Learned estimates of DFT results for known or invented materials (not simulated directly).

| crystal | symmetry | case | theory | remark | result |
|---|---|---|---|---|---|
| amorphous Sr67Si27Np6 oxide | - | - | ML-r2SCAN | a learned potential made the glass | estimated gap with tail states 3.27 eV |
| NaSmF4 | P1 | F vacancy | ML-HSE06 | further charges may be stable; 4f levels left out | transition level above valence band (+1/0) 7.64 eV |
| amorphous Si93P7 oxide | - | - | ML-r2SCAN+rVV10 | a learned potential made the glass | density 2.23 g/cm³ |
| La2MnPd3Sn4 | P-4m2 | - | ML-r2SCAN | - | energy of formation -0.78 eV/atom |